Surrogate-model predictions

body-centered cubic Nb (110) on cubic Cs₂PtCl₆ (110)
functional: surrogate r2SCAN+rVV10
remark: this method failed a lab check: work of separation
work of separation per unit area: 2.09 J m-2

cubic ThN (100) on cubic ScPt₃ (100)
functional: surrogate r2SCAN+rVV10
work of separation per unit area: 3.77 J m-2

Pnma NiSi(011) on P4/mmm TiAl(110)
functional: surrogate r2SCAN+rVV10
work of separation per unit area: 3.1 J m-2

cubic Fe₄N (100) on cubic ScS (100)
functional: surrogate r2SCAN+rVV10
work of separation per unit area: 2.35 J m-2

P6/mmm BaAg5(11-21) on Pnnm CuSe2(010)
functional: surrogate r2SCAN+rVV10
work of separation per unit area: 1.35 J m-2

monoclinic Nb₆C₅ (111̄) on trigonal MgO₂H₂ (0001)
functional: surrogate r2SCAN+rVV10
remark: this method failed a lab check: work of separation
work of separation per unit area: 1.04 J m-2

zinc-blende BN (100) on tetragonal Ba₂SnO₄ (001)
functional: surrogate r2SCAN+rVV10
work of separation per unit area: 0.91 J m-2

tetragonal TiAl (001) on tetragonal TiAl₃ (101)
functional: surrogate r2SCAN+rVV10
work of separation per unit area: 3.79 J m-2

rhombohedral Y₂C (0001) on tetragonal Cu₂HgGeS₄ (110)
functional: surrogate r2SCAN+rVV10
remark: this method failed a lab check: work of separation
work of separation per unit area: 3.25 J m-2

cubic CoSi₂ (111) on hexagonal AuSn (101̄0)
functional: surrogate r2SCAN+rVV10
work of separation per unit area: 1.59 J m-2

Mn5Si3-type Ti₅Si₃ (101̄0) on tetragonal Hf₅Te₄ (110)
functional: surrogate r2SCAN+rVV10
work of separation per unit area: 2.45 J m-2

face-centered cubic Al (110) on rhombohedral ZnPdF₆ (011̄2)
functional: surrogate r2SCAN+rVV10
remark: this method failed a lab check: work of separation
work of separation per unit area: 4.84 J m-2

Fd-3m YPt2(110) on Fd-3m NdPt2(110)
functional: surrogate r2SCAN+rVV10
work of separation per unit area: 3.87 J m-2

cubic SrMg (100) on hexagonal Mn₅Ge₃ (101̄0)
functional: surrogate r2SCAN+rVV10
work of separation per unit area: 2.04 J m-2

P2/c InNbO4(010) on R-3c Ga2O3(01-12)
functional: surrogate r2SCAN+rVV10
work of separation per unit area: 2.13 J m-2

I4/mcm Hf2Si(101) on Pm-3m YZn(110)
functional: surrogate r2SCAN+rVV10
work of separation per unit area: 2.69 J m-2